| Compound | Space group | Case | Theory | Remark | Result |
|---|---|---|---|---|---|
| Cs3Na7Mg3H3Cl13 | Pmc21, No. 26 | - | ML-r²SCAN | - | electronic permittivity by r2SCAN 2.57 |
| In0.625Al0.0625Ga0.3125As/Al0.625Ga0.375As on GaP0.875Sb0.125(110) | - | - | ML-HSE06 + SOC | this method failed a lab check | electron barrier from the first layer into the second 0.49 eV |
| YSc(BO3)2 | C2 | - | ML-r²SCAN | - | mean electron effective mass 3.2 m_e |
| Cs2Pt2O7 | Fd-3m | neutral O vacancy, O-rich | ML-r²SCAN | - | formation energy -0.21 eV |
| rubidium mercury palladium chloride Rb2Hg2PdCl8 | C2/m, No. 12 | - | ML-r2SCAN+rVV10 | - | mean electron effective mass 2.8 m_e |
| Au3Ca on amorphous Al2O3 | - | - | ML-r²SCAN | a learned potential made the glass | unrelaxed work of separation 1.47 J/m² |
| sodium lithium tin selenide Na3LiSnSe4 | P1, No. 1 | - | ML-HSE06+D3 | - | formation energy -1.04 eV/atom |
| Fe80P17C3 amorphous alloy | - | - | ML-r²SCAN | a learned potential made the glass | formation energy -0.04 eV/atom |
| In9FeNi4PdPt | I-4m2 | - | ML-r²SCAN | - | plasma frequency 3.95 eV |
| Pb2AtBr3 | P3m1, No. 156 | - | ML-r2SCAN+rVV10 | - | hole mass 1.25 m_e |
| lanthanum iridium germanide LaIr3Ge2 | P63/mmc, No. 194 | - | ML-r²SCAN | - | shear modulus 77 GPa |
| amorphous 31.2In2O3·28.4Al2O3·23.9Ga2O3·16.5SnO2 | - | - | ML-r2SCAN+rVV10 | a learned potential made the glass | Young's modulus 122 GPa |